Every entry in this file is a machine-learned estimate of what the listed functional would return, not a calculated or measured result. Some random noise has been added.

At the ML-predicted HSE06 level, the cumulative binding energy for the vacancy-centred Bi2S2V cluster in silicon (remark: all defects neutral) is 9.03 eV.
With the ML-predicted HSE06 functional, the association energy (energy released on pairing, with all species neutral) for a defect pair in SiGe, ordered as zinc blende (the real alloy is random) with the W_i defect next to the F interstitial works out to 0.9 eV.
We consider one Co atom in place of a host Si atom immediately neighbouring one Fe atom in an interstitial position in SiGe, ordered as zinc blende (the real alloy is random), for which the ML-predicted HSE06 pair binding energy (neutral charge states, negative if unbound) is 2.09 eV.
At the ML-predicted HSE06 level, the neutral-state binding energy for a pair of adjacent defects in silicon comprising the Al_i defect and an extra Cr atom between lattice sites is about 0.8 eV.
ML-predicted HSE06 puts the binding energy (separated minus paired, all defects neutral) for Ge with Sr substituting for Ge sitting right next to C on a host lattice site at 1.42 eV.
In the ML-predicted HSE06 description of the first-neighbour pair formed by a substitutional Ba atom and the Ag_Ge substitutional defect in Ge (Fd-3m) (remark: all defects neutral), the defect-defect binding energy is 1.77 eV.
The ML-predicted HSE06 functional places the neutral-state binding energy for Na on the Ge sublattice paired with one Pd atom in an interstitial position at nearest-neighbour distance in SiGe, ordered as zinc blende (the real alloy is random) at 2.7 eV.
